# Neural-network predictions for materials that may not exist (not calculations)

ML-r²SCAN run on K5Na2LiSiAs8 (P21/c), temperature: 300 finished: mean lattice thermal conductivity with one isotope of each element at 300 K by the Boltzmann equation in r2SCAN = 0.48 W/(m K)
ML-r2SCAN+rVV10 with HSE06 band edges run on SiC2N4(110) [Pn-3m]/4H SiC(11-20) heterostructure finished: valence offset (film less substrate) = -1.07 eV
ML-r2SCAN+rVV10 with HSE06 band edges run on CoAl(110) coating on β-YF3-structured YF3(010) finished: electron barrier = 3.68 eV
ML-r²SCAN run on Y2Rh2Ga (P42/mnm) finished: plasma frequency = 2.75 eV
ML-r2SCAN+rVV10 run on N2NbZr (P21/c, No. 14) finished: shear modulus = 157 GPa
ML-r2SCAN+U+rVV10 run on Fr2O7W2 (P-1, No. 2), (010) facet finished: surface energy = 0.28 J/m2
ML-r²SCAN run on Ag3CuSr4 (P4/mmm, No. 123) finished: shear modulus = 15.6 GPa
ML-r2SCAN+rVV10 run on Ru(10-10)/monolayer GaSe contact finished: unrelaxed work of separation = 1.25 J/m²
an ML model of a learned potential run on melt-quenched amorphous gallium-silicon-arsenic (74 at.% Ga, 10 at.% Si and 16 at.% As) finished: density = 4.68 g/cm³
ML-r²SCAN run on Rb5Zr4F21 (P21212) finished: hole mass = 48 m_e
ML-r2SCAN with HSE06 band edges run on GaNbO4 (C2/m, No. 12), Fe substitutional on Ga (Fe_Ga), in the growth that favours it most (remark: further charges may be stable) finished: formation energy with Fermi level in mid gap = 0.29 eV
ML-r²SCAN run on HfNb2O9Th (I41/acd, No. 142) finished: electronic permittivity by r2SCAN = 4.43